Machine-learning estimates, not calculations

hexagonal Pm (0001)/half-Heusler ThNiSn (110) interface by ML-predicted r2SCAN+rVV10 (remark: this method failed a lab check: work of separation) => work of separation 2.39 J m⁻²
fcc Pt (111)/cubic CdSe (111)A interface by ML-predicted r2SCAN+rVV10 (remark: this method failed a lab check: work of separation) => work of separation 1.89 J m⁻²
I4/mmm Ba3In2O6(001) on F-43m VFeSb(110) by ML-predicted r2SCAN+rVV10 => work of separation 1.15 J m⁻²
tetragonal CoPt (001)/cubic YH₂ (110) interface by ML-predicted r2SCAN+rVV10 => work of separation 2.82 J m⁻²
cubic HfRu (110)/hexagonal BN (0001) interface by ML-predicted r2SCAN+rVV10 (remark: this method failed a lab check: work of separation) => work of separation 0.69 J m⁻²
tetragonal Ti₅Te₄ (110)/rhombohedral Bi₂Te₂Se (0001) interface by ML-predicted r2SCAN+rVV10 (remark: this method failed a lab check: work of separation) => work of separation 0.37 J m⁻²
rhombohedral TlBiTe₂ (011̄2)/tetragonal GeO₂ (100) interface by ML-predicted r2SCAN+rVV10 => work of separation 0.52 J m⁻²
Au(111) on Mo2B(101) (CuAl2 structure) by ML-predicted r2SCAN+rVV10 (remark: this method has passed no lab check, and failed one on pairs that react) => work of separation 3.2 J m⁻²